Properties predicted by machine learning.

- orthorhombic V6Cr5Pt (space group Immm, #71): ML-DFT (r2SCAN) C11 274 GPa
- trigonal Sr3Ta2RhO9 (space group P-3m1, #164): ML-r²SCAN+U λ at the reflectance dip 602 nm